At the ML-r2SCAN level, Rh4LaBa(100) (F-43m) shows a work function of 2.9 eV.